Output of a DFT surrogate (not first-principles results).

According to ML-r2SCAN with hybrid band edges, a SiGe channel with a Hf₀.₉Zn₀.₁O₁.₁₆N₀.₅ dielectric (remark: a learned potential made the glass; this method failed a lab check) has an electron barrier of 1.41 eV. At the ML-r2SCAN with hybrid band edges level, a single-layer WSe₂ channel with a SiO₀.₄₄N₁.₀₄ dielectric (remark: a learned potential made the glass; this method failed a lab check) shows an electron barrier of 1.57 eV. At the ML-r2SCAN with hybrid band edges level, a GaN channel with a Cr₀.₆Ti₀.₄O₀.₃₈N₀.₈₈ dielectric (remark: a learned potential made the glass; this method failed a lab check) shows an electron barrier of 0.16 eV. According to ML-r2SCAN with hybrid band edges, amorphous B1O1.29N0.14 on Ge (remark: a learned potential made the glass; this method failed a lab check) has an electron barrier of 4.73 eV. According to ML-r2SCAN with hybrid band edges, a 4H-SiC channel with a Ge₂Sm₂O₇ dielectric (remark: a learned potential made the glass; this method failed a lab check; 4f levels left out) has an electron barrier of 0.29 eV. According to ML-r2SCAN with hybrid band edges, amorphous Ga0.6Hf0.4O1.7 on InGaAs2 (remark: a learned potential made the glass; this method failed a lab check) has an electron barrier of 1.73 eV. According to ML-r2SCAN with hybrid band edges, a 4H-SiC channel with an ErYO₃ dielectric (remark: a learned potential made the glass; this method failed a lab check; 4f levels left out) has an electron barrier of -0.13 eV. At the ML-r2SCAN with hybrid band edges level, an InGaAs₂ channel with a Sc₀.₅Ho₀.₅O₀.₉₁N₀.₃₉ dielectric (remark: a learned potential made the glass; this method failed a lab check; 4f levels left out) shows an electron barrier of 2.20 eV. According to ML-r2SCAN with hybrid band edges, amorphous Nb2Si2O9 on monolayer MoS2 (remark: a learned potential made the glass; this method failed a lab check) has an electron barrier of 0.86 eV. According to ML-r2SCAN with hybrid band edges, a Ge channel with a Ti₀.₆Ga₀.₄O₁.₁N₀.₄₇ dielectric (remark: a learned potential made the glass; this method failed a lab check) has an electron barrier of 1.01 eV. According to ML-r2SCAN with hybrid band edges, a single-layer WSe₂ channel with a Ba₂Ta₂O₇ dielectric (remark: a learned potential made the glass; this method failed a lab check) has an electron barrier of 2.54 eV. At the ML-r2SCAN with hybrid band edges level, a 4H-SiC channel with a Ba₀.₆Hf₀.₄O₂.₃ dielectric (remark: a learned potential made the glass; this method failed a lab check) shows an electron barrier of 0.53 eV. At the ML-r2SCAN with hybrid band edges level, amorphous BaO on 3C-SiC (remark: a learned potential made the glass; this method failed a lab check) shows an electron barrier of 1.44 eV. At the ML-r2SCAN with hybrid band edges level, a GaN channel with a CaₓMg₁₋ₓO (x = 0.7) dielectric (remark: a learned potential made the glass; this method failed a lab check) shows an electron barrier of 1.04 eV. According to ML-r2SCAN with hybrid band edges, amorphous Sr0.7Ga0.3O1.15 on 4H-SiC (remark: a learned potential made the glass; this method failed a lab check) has an electron barrier of -0.32 eV. At the ML-r2SCAN with hybrid band edges level, a single-layer MoS₂ channel with a Sr₀.₈Si₀.₂O₁.₂ dielectric (remark: a learned potential made the glass; this method failed a lab check) shows an electron barrier of 3.41 eV. According to ML-r2SCAN with hybrid band edges, a GaN channel with a Zn₀.₆Dy₀.₄O₁.₂ dielectric (remark: a learned potential made the glass; this method failed a lab check; 4f levels left out) has an electron barrier of 0.12 eV. At the ML-r2SCAN with hybrid band edges level, a 4H-SiC channel with an AlPO₄ dielectric (remark: a learned potential made the glass; this method failed a lab check) shows an electron barrier of 3.01 eV. At the ML-r2SCAN with hybrid band edges level, a single-layer WS₂ channel with a Sn₀.₉Al₀.₁O₁.₉₅ dielectric (remark: a learned potential made the glass; this method failed a lab check) shows an electron barrier of -1.68 eV. At the ML-r2SCAN with hybrid band edges level, a SiGe channel with a Pr₀.₆Sc₀.₄O₁.₅ dielectric (remark: a learned potential made the glass; this method failed a lab check; 4f levels left out) shows an electron barrier of 2.15 eV. According to ML-r2SCAN with hybrid band edges, a GaN channel with a Mg₀.₇Ga₀.₃O₁.₁₅ dielectric (remark: a learned potential made the glass; this method failed a lab check) has an electron barrier of 0.67 eV. At the ML-r2SCAN with hybrid band edges level, amorphous In1O1.09N0.27 on InGaAs2 (remark: a learned potential made the glass; this method failed a lab check) shows an electron barrier of -0.50 eV. At the ML-r2SCAN with hybrid band edges level, amorphous Zr0.8Si0.2O1.71N0.19 on InAlAs2 (remark: a learned potential made the glass; this method failed a lab check) shows an electron barrier of 1.37 eV. At the ML-r2SCAN with hybrid band edges level, a 4H-SiC channel with a Ta₀.₈Ba₀.₂O₂.₂ dielectric (remark: a learned potential made the glass; this method failed a lab check) shows an electron barrier of 0.36 eV. According to ML-r2SCAN with hybrid band edges, an In₂AsP channel with an Al₀.₆Mg₀.₄O₁.₃ dielectric (remark: a learned potential made the glass; this method failed a lab check) has an electron barrier of 2.97 eV. According to ML-r2SCAN with hybrid band edges, an AlGaAs₂ channel with a B₀.₆Ti₀.₄O₁.₄₆N₀.₁₆ dielectric (remark: a learned potential made the glass; this method failed a lab check) has an electron barrier of 0.44 eV. According to ML-r2SCAN with hybrid band edges, a single-layer MoS₂ channel with a Hf₀.₅Zr₀.₅O₁.₄₅N₀.₃₆ dielectric (remark: a learned potential made the glass; this method failed a lab check) has an electron barrier of 1.75 eV. At the ML-r2SCAN with hybrid band edges level, amorphous Zr0.8Pr0.2O1.9 on Ge (remark: a learned potential made the glass; this method failed a lab check; 4f levels left out) shows an electron barrier of 2.31 eV. According to ML-r2SCAN with hybrid band edges, a GaN channel with an Al₀.₇P₀.₃O₁.₈ dielectric (remark: a learned potential made the glass; this method failed a lab check) has an electron barrier of 3.67 eV. At the ML-r2SCAN with hybrid band edges level, a SiGe channel with a Mg₀.₈Hf₀.₂O₁.₂ dielectric (remark: a learned potential made the glass; this method failed a lab check) shows an electron barrier of 1.98 eV. At the ML-r2SCAN with hybrid band edges, after melting in r2SCAN level, a Ge channel with a Ge₀.₉Y₀.₁O₁.₉₅ dielectric (remark: this method failed a lab check) shows an electron barrier of 1.37 eV. According to ML-r2SCAN with hybrid band edges, an InP channel with a La₀.₆Al₀.₄O₁.₅ dielectric (remark: a learned potential made the glass; this method failed a lab check) has an electron barrier of 2.74 eV.